These calculated values have been blurred a little, so none is exact

Task: estimate the approximate HSE06 result for the Ga_Sn-Nb_Sn pair in rutile SnO2.
Answer: Fermi-level-dependent binding energy at the conduction band's bottom 0.6 eV

Task: estimate the approximate HSE06 result for the Ge-on-Zr substitution adjacent to a single Sr atom replacing Zr in monoclinic ZrO2.
Answer: transition level below conduction band (-2/-4) 1.47 eV

Q: What does approximate r2SCAN give for Ru_int [+1] in Al2O3 [C2/m] (θ-phase, unpaired electrons: 1)?
A: The migration energy (along [0 1 0]) is 0.77 eV.

Task: estimate the approximate HSE06 result for an interstitial H atom in the first coordination shell of a single O atom replacing N in wurtzite GaN.
Answer: complex binding energy for total charge +2 -0.84 eV

Task: estimate the approximate HSE06 result for the nearest-neighbour pair of a vacancy on the O sublattice and the Mg monovacancy in rock-salt MgO.
Answer: stabilization energy of the pair in v_Mg(-2) + v_O(0) → v_Mg–v_O(-2) -0.25 eV

Task: estimate the approximate HSE06 result for As on Ga's site next to N on As's site in ZB GaAs (remark: at or just beyond a band edge in HSE06).
Answer: ε(+1/0) measured down from the conduction band edge 1.65 eV

Task: estimate the approximate HSE06 result for C in place of one O atom paired with Sc in place of one Hf atom in HfZrO4 [Pc] (an ordered alloy) (remark: the host may rearrange around C_O–Sc_Hf(+5); C_O–Sc_Hf(+5) may not be converged; the host may rearrange around C_O(+6); C_O(+6) may not be converged).
Answer: association energy for C_O(+6) + Sc_Hf(-1) → C_O–Sc_Hf(+5) 1.11 eV

Q: What does approximate HSE06 give for the Cl interstitial in charge state -1 in SrTiO3 [I4/mcm] (tetragonal)?
A: The hopping barrier for long-range diffusion (in all three dimensions) is 1.3 eV.

Task: estimate the approximate HSE06 result for Y in place of one Hf atom beside Ti substituting for Hf in monoclinic HfO2 [P21/c].
Answer: transition level above valence band (0/-1) 0.73 eV

Task: estimate the approximate HSE06 result for a complex of a Na_Cu substitution and a hydrogen interstitial in Cu2O [Pn-3m].
Answer: binding energy (positive if they attract) (between neutral defects) 0.15 eV

Q: What does approximate HSE06 give for N at a site normally held by Ge immediately neighbouring Sb at a site normally held by Ge in germanium?
A: The binding energy evaluated at the valence band's top is 0.92 eV.

Q: What does approximate r2SCAN give for interstitial Cu atoms, q = +1 in ZnSe [F-43m] (zinc-blende)?
A: The migration barrier (in all three dimensions) is 0.72 eV.